Estimates for ideal, clean interfaces

We ran ML-predicted r2SCAN+rVV10 on Sr3SnO (100) covered by WB2 (0001) and found that its work of separation is 2.21 J/m².
When Im-3m K(100) on Immm Na2PtO2(001) is calculated with ML-predicted r2SCAN+rVV10 (remark: this method failed a lab check: work of separation), the work of separation is 0.41 J/m².
When K2SnCl6 (110) covered by MgAu (110) is calculated with ML-predicted r2SCAN+rVV10 (remark: this method failed a lab check: work of separation), the work of separation is 0.91 J/m².
We ran ML-predicted r2SCAN+rVV10 on P3121 GeO2(10-11) on F-43m InAs(110) and found that its work of separation is 0.92 J/m².
When Im-3m Fe(110) on Pm-3m VRh3(110) is calculated with ML-predicted r2SCAN+rVV10, the work of separation is 4.78 J/m².
We ran ML-predicted r2SCAN+rVV10 on VH2 (111) covered by Ta5Ge3 (101) and found that its work of separation is 2.95 J/m².
We ran ML-predicted r2SCAN+rVV10 on K2PdCl4 (001) covered by Y2Ge2O7 (001) and found that its work of separation is 1.02 J/m².
When Pm-3m ZrRh3(100) on P63/mmc NiSb(10-11) is calculated with ML-predicted r2SCAN+rVV10, the work of separation is 3.76 J/m².
When P4/nmm AgLaOS(001) on I-42d ZnSnAs2(110) is calculated with ML-predicted r2SCAN+rVV10, the work of separation is 1.14 J/m².
When GaS (0001) covered by Fe3Al (111) is calculated with ML-predicted r2SCAN+rVV10 (remark: this method failed a lab check: work of separation), the work of separation is 1.03 J/m².
When Ho (10-10) covered by ZrTe3 (001) is calculated with ML-predicted r2SCAN+rVV10, the work of separation is 2.01 J/m².
We ran ML-predicted r2SCAN+rVV10 on Au (111) deposited on wolframite-type ZnWO4 (010) (remark: this method failed a lab check: a work of adhesion's change between two substrates) and found that its work of separation is 0.54 J/m².
When t-ZrO2 (001) covered by CuBS2 (110) is calculated with ML-predicted r2SCAN+rVV10, the work of separation is 1.06 J/m².
We ran ML-predicted r2SCAN+rVV10 on t-HfO2 (001) covered by Cu2HgGeS4 (001) and found that its work of separation is 0.43 J/m².
We ran ML-predicted r2SCAN+rVV10 on Ni (110) covered by PtSi (100) and found that its work of separation is 4.21 J/m².
When tetragonal MoO2 (100) covered by TaN (10-11) (P-6m2) is calculated with ML-predicted r2SCAN+rVV10, the work of separation is 3.36 J/m².